Neural-network predictions for materials that may not exist:

Crystal; Symmetry; Functional; Result
chalcopyrite silver aluminum ditelluride; -; ML-r2SCAN+rVV10; mean linear CTE at room temperature 7 ppm/°C
TiIn2ZnO6; R3; ML-DFT-r2SCAN; mean linear CTE at room temperature 8 ppm/°C
Rb2Ba2CaGeH6S2; P21/m; ML-r2SCAN+rVV10, quasi-harmonic to first order; r²SCAN orientation-averaged coefficient of linear thermal expansion at room temperature 22 ppm/°C
Zr6Hf2C7; Fm-3m; ML-r2SCAN, quasi-harmonic to first order; r²SCAN orientation-averaged coefficient of linear thermal expansion at room temperature 5 ppm/°C